Q: What does ML-r2SCAN+rVV10 give for Sr4Ni3Bi8 [#115]?
A: The predicted E_gap is 0.00 eV.

Task: estimate the ML-DFT (r2SCAN) result for Fr3KMg2F9 [#164].
Answer: unscreened plasma frequency 0.44 eV

Task: estimate the ML-r2SCAN+rVV10 with HSE06 band edges result for R-3m RbLaS2(10-14) on P21 Te2O5(001).
Answer: ΔE_v (RbLaS2 relative to Te2O5) 1.98 eV

Task: estimate the ML-DFT (r2SCAN) result for C42H30N2O2 [#2].
Answer: high-frequency relative permittivity 3.24

Q: What does ML-r2SCAN+D3 give for a-Ga57S33Se10 (remark: a learned potential made the glass)?
A: The formation energy per atom (ΔE_f) is -0.55 eV atom⁻¹.

Q: What does ML-r2SCAN+rVV10 give for a-Al2O3-B2O3-GeO2 (molar ratio 55.1:31.8:13.1) (remark: a learned potential made the glass)?
A: The tensile modulus is 110 GPa.

Task: estimate the ML-RPBE result for the (001) surface plane of Ni4LuPt3 [#99].
Answer: RPBE adsorption energy of N 0.22 eV

Q: What does ML-DFT (r2SCAN) give for Al4Ta2NbMo2 [#2]?
A: The unscreened plasma frequency is 3.30 eV.

Q: What does ML-r2SCAN, quasi-harmonic to first order give for Be2SiO4 [#82]?
A: The mean linear thermal expansion coefficient at 300 K from r2SCAN is 4.1 10⁻⁶/K.

Task: estimate the ML-HSE06+SOC result for an In0.1875Al0.125Ga0.6875As/In0.75Ga0.25As0.875P0.125 heterostructure, pseudomorphic on GaP(110) (remark: this method failed a lab check).
Answer: ΔE_v (In0.1875Al0.125Ga0.6875As relative to In0.75Ga0.25As0.875P0.125) -0.21 eV

Task: estimate the ML-r2SCAN+rVV10 result for monolayer WS2 on Ti3C2Cl2.
Answer: unrelaxed separation energy per unit area 0.29 J/m²

Task: estimate the ML-r2SCAN+rVV10 result for RbKUS4 [Cmcm].
Answer: formation energy -1.47 eV atom⁻¹

Task: estimate the ML-r2SCAN+rVV10 result for NbN(100)/monolayer MoSSe (S side down).
Answer: unrelaxed separation energy per unit area 1.33 J/m²

Task: estimate the ML-r2SCAN+rVV10 result for a-Na0.63Hf0.23Sc0.14O0.43N0.37 (remark: a learned potential made the glass).
Answer: tensile modulus 63 GPa

Task: estimate the ML-DFT (r2SCAN) result for the (11-20) surface plane of Ru2Rh2Pt [#160].
Answer: r²SCAN adsorption energy of OOH 2.91 eV

Task: estimate the ML-r2SCAN+rVV10 with HSE06 band edges result for I41/a BaWO4(001) covered by Fm-3m Pb(111) (remark: this method failed a lab check).
Answer: Schottky barrier height for electrons 1.65 eV

Task: estimate the ML-hybrid DFT (HSE06) result for RbSiH4NF14 [#7].
Answer: predicted E_gap 6.92 eV

Q: What does ML-DFT (r2SCAN) give for scandium dissolved at low concentration in Ag [#194]?
A: The E_sol relative to the pure solute element is -0.44 eV.

Task: estimate the ML-r2SCAN+rVV10 result for a-PbO-MgO-In2O3-Ga2O3 (molar ratio 62.8:20.9:8.7:7.6) (remark: a learned potential made the glass).
Answer: formation energy per atom (E_form) -1.70 eV atom⁻¹

Q: What does ML-RPBE give for the (102) surface plane of WRh5Ga4 [#123]?
A: The RPBE adsorption energy of CO is -1.73 eV.

Q: What does ML-r2SCAN+U give for Ca3Zn2HgF12 [#147]?
A: The shear modulus G is 33.5 GPa.

Q: What does ML-r2SCAN+rVV10 give for a neutral Cd vacancy in CdAlAsMo [P21/m] (Cd-rich)?
A: The E_f is 0.81 eV.

Task: estimate the ML-r2SCAN+U result for Ag2GaCrO4 [#164] (remark: without LO-TO splitting).
Answer: highest phonon wavenumber at q = 0 (without LO–TO splitting) 695 cm⁻¹

Q: What does ML-r2SCAN+rVV10 give for a-Te51Ge42Ga7 (remark: a learned potential made the glass)?
A: The formation energy per atom (E_form) is 0.01 eV atom⁻¹.

Q: What does ML-DFT (r2SCAN) give for the (210) surface plane of Fr2AgAmCl6 [#225]?
A: The specific surface energy is 0.25 J/m².

Q: What does ML-r2SCAN+U give for SrCo2(PO4)2 [#147]?
A: The formation energy is -2.42 eV atom⁻¹.

Task: estimate the ML-r2SCAN+rVV10 result for a neutral Ba-site vacancy (v_Ba) in BaVC3 [#14] (barium-rich environment).
Answer: E_f 2.77 eV

Q: What does ML-r2SCAN+rVV10 give for a-SnO2-Ga2O3-ZnO (molar ratio 49.7:21.2:29.1) (remark: a learned potential made the glass)?
A: The tensile modulus is 120 GPa.

Q: What does ML-r2SCAN+U+rVV10 give for the (0001) surface plane of PbGe(BO3)2 [#148]?
A: The specific surface energy is 0.63 J/m².

Q: What does ML-DFT (r2SCAN) give for SrPt5Ge2 [#97]?
A: The unscreened plasma frequency is 3.26 eV.

Q: What does ML-r2SCAN+rVV10 with HSE06 band edges give for a P42/mnm RuIn3(001)/Fm-3m LuN(100) stack?
A: The ΔE_v (RuIn3 relative to LuN) is 0.73 eV.

Q: What does ML-r2SCAN+rVV10 give for KRb2Na3Tl4Cl10 [#1]?
A: The effective hole mass is 1.90 m0.